Estimates from a network trained on simulations for possibly hypothetical materials.

| formula | symmetry | case | theory | tensile surface stress τ averaged over in-plane directions [N/m] |
|---|---|---|---|---|
| Lu2Cr2C3 | No. 12 | (001) surface plane | ML-r²SCAN | 1.15 |
| C28H22N4 | No. 2 | (011) surface plane | ML-r²SCAN | 0.11 |
| PbSc4O6 | Cmcm | (110) surface | ML-r²SCAN | 0.80 |
| NbAu2 | No. 71 | (110) surface plane | ML-r²SCAN | 2.88 |
| Ra2YScO5 | No. 14 | (100) surface plane | ML-r²SCAN | 0.52 |
| Ni2Pd7 | P-31m | (0001) surface | ML-r²SCAN | 1.78 |
| Ir4CuIn4 | No. 44 | (121) surface plane | ML-r²SCAN | 2.46 |
| PdBe | No. 139 | (101) surface plane | ML-r²SCAN | 1.51 |